Surrogate-model predictions

With ML-HSE06, we obtain for a vacancy of O next to interstitial vanadium (V, which isn't a vacancy) in HfO2 (Pca21) a binding energy (isolated defects minus complex) for (V_O-vanadium_i) (q = -3) formed from V_O (q = -1) + vanadium_i (q = -2) of 1.35 eV.
With ML-predicted HSE06, we obtain for vanadium at an interstitial site neighboring C at an interstitial site in Si-I a pair binding energy (neutral pair from neutral constituents, isolated defects minus complex) of 2.29 eV.